Estimated by a model fitted to DFT

{"formula": "theta-alumina", "case": "gallium-germanium pair (Ga_Al–Ge_Al)", "xc": "ML-HSE06", "pair binding energy (> 0 is attractive) for (Ga_Al–Ge_Al)⁻¹ formed from Ga_Al⁰ + Ge_Al⁻¹ [eV]": 0.03}